Properties predicted by machine learning for possibly hypothetical materials (not first-principles results):

| Compound | Symmetry | System | Functional | Remark | Result |
|---|---|---|---|---|---|
| AlGaN (Al fraction 0.3125)/In0.375Al0.5Ga0.125N on a (0001) GaN substrate | - | - | ML-HSE06 + spin-orbit coupling | this method failed a lab check | valence band offset of Al0.3125Ga0.6875N with respect to In0.375Al0.5Ga0.125N -0.36 eV |
| Rb4B9S9 | No. 76 | - | ML-r2SCAN+rVV10 | - | ΔHf -0.87 eV/atom |
| Zr2Tc5Ge2 | No. 139 | - | ML-r2SCAN | - | estimated bandgap 0.00 eV |
| Sr3LaWN5 | No. 63 | (111) slab | ML-r2SCAN | - | surface energy γ 0.86 J/m2 |
| Sb7AsP8O32 | No. 159 | - | ML-r2SCAN | - | estimated bandgap 3.97 eV |
| a-Ta0.78Ti0.16Zn0.06O2.33 | - | - | ML-r2SCAN with HSE06's shift | a learned potential made the glass; this method failed a lab check | estimated E_Tauc 4.46 eV |
| LaIrSiN | No. 129 | - | ML-r2SCAN | - | intraband plasma frequency 3.62 eV |
| MgFeOSe | Cmc21 | - | ML-HSE06 | - | optical dielectric constant 4.96 |
| CdZn2O3 | No. 71 | - | ML-HSE06 with spin-orbit coupling where it matters, over all directions | - | effective mass of electrons 0.198 m₀ |
| AuCu/InAlP2(110) interface | - | - | ML-r2SCAN with HSE06 band edges | this method failed a lab check | electron injection barrier 1.26 eV |
| Cu6Au3Ge | No. 11 | - | ML-r2SCAN | - | compression modulus 145 GPa |
| Ba8Au3 | No. 148 | - | ML-r2SCAN | - | estimated bandgap 0.00 eV |
| amorphous SiO2/HfO2 gate stack with 75% Y–25% W oxide dipole layer | - | - | ML-r2SCAN | a learned potential made the glass; this method failed a lab check; the HfO2 is largely crystalline | Vth shift -0.298 V |
| monolayer BiOBr on Nb(110) | - | - | ML-r2SCAN+rVV10 | - | unrelaxed W_sep 0.72 J/m2 |
| Ru5Si3(100) [Pbam] deposited on GaAs(110) [F-43m] | - | - | ML-r2SCAN+rVV10 | this method failed a lab check | ideal work of separation (W_sep) 2.70 J/m2 |
| CuAu8Ge2 | C2/m | - | ML-r2SCAN | - | estimated bandgap 0.00 eV |